Machine-learning estimates, not calculations

monoclinic HfO2, Ca substituting for Hf paired with an extra, interstitial N atom; ML-predicted HSE06 (remark: shallow levels aren't counted); energy of the -1/-3 transition below the conduction band bottom: 2.47 eV